formula, symmetry, theory, result
K4U3CrO12, I4/mmm, ML-r2SCAN+U, splitting between the top valence band and the next same-spin band 0.17 eV
TiSn4Ru2W, I-43m, ML-r2SCAN meta-GGA, E-modulus 117 GPa